Output of a DFT surrogate for known or invented materials (not first-principles results)

With ML-DFT-r2SCAN, we obtain for a (101) slab of monoclinic ZrSrSi (P2/m) a work function of 2.76 eV.

Calculations on monoclinic CeSeO₅ (C2/c) with ML-DFT-r2SCAN yield an electron effective mass of 37 electron masses.